an ML model of a dielectric-dependent hybrid+SOC predicts that Y0.5Bi0.5Sc0.5In0.5O3/BiAl0.25Sc0.75O3 on AgTaO3(001) (remark: this method failed a lab check) has a band offset VBM(Y₀.₅Bi₀.₅Sc₀.₅In₀.₅O₃) − VBM(BiAl₀.₂₅Sc₀.₇₅O₃) of 0.08 eV. an ML model of a dielectric-dependent hybrid+SOC gives Ba0.5Pb0.5SnO3/PbTiO3 on Ba0.5Pb0.5SnO3(001) (remark: this method failed a lab check) a band offset VBM(Ba₀.₅Pb₀.₅SnO₃) − VBM(PbTiO₃) of -1.04 eV.